Estimated by a model fitted to DFT

With ML-DFT-HSE06, we obtain for Na on Hf's site next to interstitial Fe in monoclinic HfO2 (P21/c) a binding energy (positive if they attract) (Fermi level at mid-gap) of 1.92 eV.
Calculations on the vacancy-Fe pair (V_Si–Fe_Si) in 4H-carborundum with surrogate DFT-HSE06 yield a binding energy (positive if they attract) (Fermi level at the valence band's top) of 0.55 eV.